Estimates only: a machine-learned model predicted what each named method would give, and no value below is a calculation or measurement. Some random noise has been added.

For a system consisting of a complex of the Sn_Cd substitutional defect and Cu at an interstitial site at nearest-neighbour separation in CdTe (F-43m), the ML-estimated HSE06 binding energy (drop in energy from two distant neutral defects to one neutral pair) is 0.2 eV.
System: quartz-type GeO2 with one Sr atom in place of a host Ge atom sitting right next to the Mo-on-Ge substitution; functional: ML-estimated HSE06; pair binding energy (energy of the isolated neutral defects minus that of the neutral pair): 3.6 eV.
Estimated defect-pair binding energy (all species neutral, positive for attraction) for substitutional P on the Si site as a nearest neighbour of the Pd-on-N substitution in orthorhombic Si2N2O (ML-estimated HSE06): 4.2 eV.
When a defect pair in rutile GeO2 with interstitial Mn next to the Ni_i defect (remark: all defects neutral) is treated with ML-estimated HSE06, the pair binding energy is 0.7 eV.
The short answer is that the ML-estimated HSE06 defect-pair binding energy for the 1NN complex of Se at a site normally held by As with the Na_i defect in BAs (remark: all defects neutral) is 0.7 eV.
Density functional theory with ML-estimated HSE06 puts the pair binding energy for the Mo_i defect and a single Hf atom replacing Ga in adjacent positions in the GaN lattice (remark: all defects neutral) at 0.3 eV.
The ML-estimated HSE06 result for the pairing energy (isolated neutral defects minus neutral pair, positive if bound) of Al at an interstitial site next to interstitial vanadium in zinc-blende ZnTe is 1.58 eV.
Based on ML-estimated HSE06, the defect-defect binding energy for an interstitial vanadium atom immediately neighbouring Zr substituting for Ga in GaN (P63mc) (remark: all defects neutral) is estimated at about 0.7 eV.
The ML-estimated HSE06 number for the neutral complex binding energy of the nearest-neighbour pair of an extra Zn atom between lattice sites and Sr occupying one Sc site in bixbyite Sc2O3 is about 5.4 eV.
The ML-estimated HSE06 result for the complex binding energy (sum of the two neutral formation energies minus that of the neutral pair) of a complex of the Sb-on-Mo substitution and the Mo monovacancy at nearest-neighbour separation in monolayer MoTe2 is about 0.8 eV.
Density functional theory with ML-estimated HSE06 puts the pairing energy (isolated neutral defects minus neutral pair, positive if bound) for one Sc atom in an interstitial position trapped at a vacancy on the O sublattice in rutile GeO2 at 0.6 eV.
According to ML-estimated HSE06, the pair dissociation energy (energy needed to split the neutral pair into isolated neutral defects) for the H-on-As substitution and Cl on the As sublattice side by side in GaAs (F-43m) equals 1.4 eV.
Going by ML-estimated HSE06, the pairwise binding energy for a defect pair in monolayer MoS2 with one Te atom in place of a host S atom next to Na substituting for Mo (remark: all defects neutral) should be 0.9 eV.
Estimated binding energy (cost of moving the two defects far apart, all species neutral) for the nearest-neighbour configuration of Cr at an interstitial site and substitutional Se on the P site in GaP (ML-estimated HSE06): about 0.31 eV.
Using ML-estimated HSE06, we find that the defect-pair binding energy for a vacancy left by a missing La atom and one Cu atom in place of a host La atom on neighbouring sites in LaAlO3 (remark: all defects neutral) is 0.2 eV.
As for the nearest-neighbour configuration of Be occupying one Cu site and one Fe atom in an interstitial position in cuprite Cu2O, the binding energy (cost of moving the two defects far apart, all species neutral) with ML-estimated HSE06 comes out at 1.9 eV.
The ML-estimated HSE06 data give the defect binding energy (pair and separate parts all uncharged, positive means bound) for a single B atom replacing Ca adjacent to interstitial Hf in CaF2 as 2.5 eV.
For a single S interstitial with a single La atom replacing Zn as its nearest neighbour in ZnO, the binding energy (energy released when two neutral defects form a neutral pair) expected from ML-estimated HSE06 is about 2.1 eV.
